Surrogate-model predictions

the hexagonal Be (0001)/B2 TbMg (100) interface was studied in ML-estimated r2SCAN+rVV10, where its work of separation equals 2.6 J/m².

Within ML-estimated r2SCAN+rVV10, F-43m CdTe(110) on Pm-3m Na3OCl(110) is found to have a work of separation of 0.6 J/m².

Fd-3m Ti2C(111) on R-3m GaGeTe(0001) was studied in ML-estimated r2SCAN+rVV10 (remark: this method failed a lab check: work of separation), where its work of separation equals 2.1 J/m².

the rock-salt NaI (100)/rhombohedral NaYS₂ (10-14) interface was studied in ML-estimated r2SCAN+rVV10, where its work of separation equals 0.3 J/m².

the Cu3Au-type PaIr₃ (100)/cubic Sr₃SnO (100) interface was studied in ML-estimated r2SCAN+rVV10, where its work of separation equals 2.7 J/m².

P63/mmc Mg(10-10) on P21/c Co2Al9(101) was studied in ML-estimated r2SCAN+rVV10, where its work of separation equals 2.2 J/m².

Within ML-estimated r2SCAN+rVV10, the tetragonal ZrSiSe (001)/hexagonal Ru (0001) interface is found to have a work of separation of 1.8 J/m².

Cmcm SrSn(010) on Cmcm Hf3AlN(021) was studied in ML-estimated r2SCAN+rVV10, where its work of separation equals 1.5 J/m².

Within ML-estimated r2SCAN+rVV10, the fcc Ag (110)/γ′-Cu₃Al (021) interface is found to have a work of separation of 2.6 J/m².

Within ML-estimated r2SCAN+rVV10, the B2 TiRe (100)/cubic antiperovskite Ca₃PN (100) interface (remark: this method failed a lab check: work of separation) is found to have a work of separation of 2.4 J/m².

the cubic PbS (100)/cubic ZnFe₂O₄ (100) interface was studied in ML-estimated r2SCAN+rVV10, where its work of separation equals 1.2 J/m².

the hexagonal AuSn (10-10)/fcc Au (100) interface was studied in ML-estimated r2SCAN+rVV10, where its work of separation equals 1.8 J/m².

Cmcm ZrGe2(010) on Pm-3m NdZn(100) was studied in ML-estimated r2SCAN+rVV10, where its work of separation equals 3.3 J/m².

Within ML-estimated r2SCAN+rVV10, Ga (010) deposited on HfO₂ (100) (polar orthorhombic hafnia structure) (remark: this method failed a lab check: a work of adhesion's change between two substrates) is found to have a work of separation of 0.9 J/m².

the L12 ScRh₃ (111)/tetragonal Mn₂Au (110) interface was studied in ML-estimated r2SCAN+rVV10, where its work of separation equals 3.7 J/m².

Within ML-estimated r2SCAN+rVV10, the rhombohedral BaTiF₆ (10-10)/cubic PrN (100) interface is found to have a work of separation of 0.7 J/m².